Machine-learning estimates, not calculations

Calculations on Nb₃Se₄(112̄0) [P6₃/m]/HfH₂(101) [I4/mmm] with estimated r2SCAN+rVV10 yield a work of separation W_sep of 1.02 J/m². With estimated r2SCAN+rVV10, we obtain for Pd(111) [Fm3̄m]/Pb₂ZrTiO₆(110) [I4mm] [perovskite (100)] (remark: this method failed a lab check: work of separation) a work of separation W_sep of 1.44 J/m².